Surrogate-model predictions for possibly hypothetical materials:

According to ML-r2SCAN+rVV10 on a learned potential's paths, Se migration by the vacancy mechanism in SnSe (space group Pnma) (charge: -2, path: the easiest) has a migration energy ΔE_m of 0.65 eV.